Estimates, from a fitted model

# ML-estimated shear modulus [GPa]
O4RuSe: 30.5
Fe2Li2O12W3: 46.2
Rb3Os2Cl11: 6.5
Ge8Se19: 11.0
Ti3Si0.77Ge0.23C2 [P6_3/mmc]: 138
C3Pt4Re: 92
CsMn0.15Cd0.85F3: 24.6
Dy0.92Ce0.08: 22.1
CsLi2Mn2F7: 28.3
Cd2.98Co0.02Fe1.96Al0.04Si3O12: 67
As2H2Li2O10Zn3: 31.5
MnNiPt: 83
As4V3: 78
BInRe2: 95
Cr2Gd2O7Sr [I4/mmm]: 94
N3Sn: 48.4
Se4ZnZr2: 27.7
ZnAsNi2Sb2: 44.8
Be3Te4Zn: 35.7
Hf3GeC2: 125
calcium magnesium oxide: 96
NSeZr2: 93
Mg4O16OsP4: 53
ZnCr1.98Fe0.02Co [P6_3/mmc]: 81